Learned estimates of DFT results for real and hypothetical materials.

CaMg<sub>24</sub>Zn<sub>3</sub>Cd<sub>4</sub>O<sub>32</sub>(001) slab (I4/mmm) by ML-r2SCAN+U -> surface energy 0.8 J/m^2
Zr<sub>3</sub>AlC(101) slab (Pnma) by ML-r2SCAN+rVV10 -> surface energy 2.2 J/m^2
Li<sub>2</sub>TiS<sub>3</sub>(100) slab (P-1) by ML-r2SCAN+rVV10 -> surface energy 0.5 J/m^2
Rh<sub>2</sub>CuIn(110) slab (Fm-3m) by ML-r²SCAN -> surface energy 1.7 J/m^2
CoHf<sub>2</sub>Se<sub>4</sub>(110) slab (Pm) by ML-r2SCAN+rVV10 -> surface energy 0.7 J/m^2
CrPt<sub>9</sub>Sb<sub>2</sub>(021) slab (Pbcn) by ML-r²SCAN -> surface energy 1.3 J/m^2
KRu<sub>4</sub>Sb<sub>12</sub>(110) slab (Im-3) by ML-r²SCAN -> surface energy 0.9 J/m^2
Hf<sub>2</sub>Ge(10-10) slab (P6<sub>3</sub>/mmc) by ML-r²SCAN -> surface energy 1.9 J/m^2
Ba3Fe3Sn4Ge2Ru3 (I-4m2), (101) surface by ML-r²SCAN -> surface energy 0.9 J/m^2
TbCa<sub>2</sub>Ni<sub>9</sub>(100) slab (P42<sub>1</sub>2) by ML-r²SCAN -> surface energy 1.7 J/m^2
Cs<sub>3</sub>SbSe<sub>4</sub>(001) slab (Pnma) by ML-r2SCAN+rVV10 -> surface energy 0.3 J/m^2
La<sub>2</sub>Ru<sub>3</sub>Ni(02-21) slab (R-3m) by ML-r²SCAN -> surface energy 1.3 J/m^2